These calculated values have been blurred a little, so none is exact

Al2O3, Ga substituting Al and migrating via a Al vacancy with charge -3, θ-phase / approximate HSE06 / activation energy for migration (along [0 1 0]): 2.82 eV
monoclinic HfO2 in P21/c, single Si atom replacing Hf paired with Zr substituting for Hf at nearest-neighbour distance / approximate HSE06 / binding energy for all-neutral constituents: 0.19 eV